compound & space group & system & functional & remark & result \\
\hline
Au(001)/rutile-type MgF2(101) & - & - & ML-r2SCAN+rVV10 & this method failed a lab check & interface separation energy 0.5 J m⁻² \\
Ag4Ba2Ga3Hf & P-4m2 & - & ML-DFT-r2SCAN & - & predicted energy band gap 0.0 eV \\
SiO2/HfO2 (amorphous, oxide dipole layer with Cs/Be = 75/25) & - & - & ML-DFT-r2SCAN & a learned potential made the glass; this method failed a lab check; the HfO2 is largely crystalline & Vt shift -1.91 V \\
Ca2MgO3 & P-3m1 & (11-20)-oriented surface & ML-DFT-r2SCAN & - & ionization energy 4.2 eV \\
Bi3CoO7 & Ama2 & (140)-oriented surface, from the bulk band edges & ML-r2SCAN+U & - & ionization energy 5.8 eV \\
Hf4Mg14Ag7N8 & Cmcm & - & ML-DFT-PBEsol & - & predicted energy band gap 0.0 eV \\
Re(0001)/rock salt-type ScN(001) & - & - & ML-r2SCAN+rVV10 with HSE06 band edges & - & Schottky barrier Φn -0.2 eV \\
Sc2Y3 & P4/mbm & - & ML-DFT-r2SCAN & - & elastic shear modulus 25 GPa \\
Ca3N3V & Cmcm & carbon at the nitrogen position, in the growth environment that most promotes this defect & ML-r2SCAN with HSE06 band edges & further charges may be stable & ΔHf (EF = E_VBM + Eg/2) 1.2 eV \\
Ba2ClSb & Pnma & (101)-oriented surface, from the bulk band edges & ML-DFT-HSE06 & - & ionization energy 3.1 eV \\
amorphous NiTe (atomic ratio Ni:Te = 77:23) & - & - & ML-DFT-r2SCAN & a learned potential made the glass & formation energy per atom 0.0 eV/atom \\
KTa0.5Nb0.5O3/Sr0.5Pb0.5ZrO3 interface grown on BiAl0.25Sc0.75O3(001) & - & - & an ML model of a dielectric-dependent hybrid + spin-orbit coupling & this method failed a lab check & CBO (Sr0.5Pb0.5ZrO3 relative to KTa0.5Nb0.5O3) 1.8 eV \\